| Formula | Space group | Case | Theory | Result |
|---|---|---|---|---|
| (100) FeZn2Al surface | I4/mmm, no. 139 | - | ML-RPBE | RPBE ΔE_ads(*N) -0.3 eV |
| Ti3Al2Zn18Ga | P63/mmc | (11-20) surface | ML-RPBE | adsorption energy of OH calculated with the RPBE functional -1.1 eV |
| Zr3HfN4 | Cmmm | (001) surface | ML-r2SCAN | hydrogen adsorption energy calculated with the r²SCAN functional -0.5 eV |
| (110) ordered Sr0.5Ca0.5La surface | P4mm, no. 99 | - | ML-RPBE | RPBE ΔE_ads(*C) 1.7 eV |
| (100) La5Ge3 surface | Pbam, no. 55 | - | ML-r2SCAN | H2O adsorption energy (r2SCAN) -1.0 eV |
| (100) Sc4Pd2Ga5 surface | P2/m, no. 10 | - | ML-BEEF-vdW, on RPBE's structures | energy of adsorption Ead of sulfur at the BEEF-vdW level -2.5 eV |
| Ni3Pt4Zr | I4/mmm | (101) surface | ML-RPBE | RPBE ΔE_ads(*O) 0.0 eV |
| KPr(SO4)2 | Cmmm | (201) surface | ML-BEEF-vdW, on RPBE's structures | energy of adsorption Ead of oxygen at the BEEF-vdW level 3.0 eV |
| (10-10) Ir2Bi3 surface | P6_3/mmc, no. 194 | - | ML-RPBE | RPBE ΔE_ads(*H) -0.3 eV |
| RhPt2Si | Pnma | (210) surface | ML-r2SCAN | nitrogen adsorption energy calculated with the r²SCAN functional 0.0 eV |
| (131) Sc4As3Se surface | Cmmm, no. 65 | - | ML-RPBE | RPBE ΔE_ads(*N) 0.8 eV |
| (11-23) La10S19 surface | R3c, no. 161 | - | ML-RPBE | RPBE ΔE_ads(*N) 1.1 eV |
| (001) Ba2CrS4 surface | P2_1/m, no. 11 | - | an ML model of the study of adsorption in HSE06+D4 (starting from r2SCAN+rVV10's structures) | HSE06-D4 adsorption energy of CO -0.3 eV |
| (211) Co3As surface | I-43d, no. 220 | - | an ML model of the study of adsorption in HSE06 (starting from r2SCAN's structures) | energy of hydrogen adsorption with the Heyd–Scuseria–Ernzerhof (HSE06) functional -0.7 eV |
| (010) Au2SnP surface | P2_1/c, no. 14 | - | an ML model of the study of adsorption in HSE06+D4 (starting from r2SCAN's structures) | H* adsorption energy ΔE_ads (hybrid DFT, HSE06+D4) -0.2 eV |
| PtGe2 | P4/mmm | (101) surface | ML-r2SCAN | CO adsorption energy (r2SCAN) -0.7 eV |